Estimates for ideal, clean interfaces

C40 NbGe2(10-10)/orthorhombic SrGd2O4(001) interface / ML-predicted r2SCAN+rVV10 (remark: this method failed a lab check: work of separation) / ideal work of separation (W_sep) 1.59 J/m^2
tetragonal TaO2(100)/hcp Os(0001) interface / ML-predicted r2SCAN+rVV10 / ideal work of separation (W_sep) 2.25 J/m^2
orthorhombic TaNi3(010)/CsCl-type HoHg(100) interface / ML-predicted r2SCAN+rVV10 / ideal work of separation (W_sep) 3.9 J/m^2
cubic SrMg(100)/orthorhombic BaZnF4(010) interface / ML-predicted r2SCAN+rVV10 (remark: this method failed a lab check: work of separation) / ideal work of separation (W_sep) 0.75 J/m^2